formula; space group; method; mean lattice thermal conductivity with one isotope of each element at 300 K by the Boltzmann equation in r2SCAN [W/(m K)]
Ag2 B1 Ga1 S4; I-4; ML-r2SCAN+rVV10; 0.9
Cu2ZnSiS4; C2/m; ML-r²SCAN; 6